A fitted model's guesses for possibly hypothetical materials (not simulated directly).

We ran ML-r2SCAN+rVV10 on Bi2CaCs2Sn (Cc, no. 9) (at a temperature of 300 K) and found that its isotopically pure lattice thermal conductivity is 0.37 W m⁻¹ K⁻¹.